Machine-learning estimates, not calculations

| Formula | Functional | Work of separation [J/m^2] |
|---|---|---|
| tetragonal MnPt(110)/hexagonal NbAu₂(101̄1) interface | ML-estimated r2SCAN+rVV10 | 3.6 |